Crystal, Space group, Method, "Isotope-pure κph at T = 300 K, averaged over directions (BTE, r2SCAN) [W/m·K]"
SrAl4Sb3P3, P2_1, ML-r2SCAN+rVV10, 4.6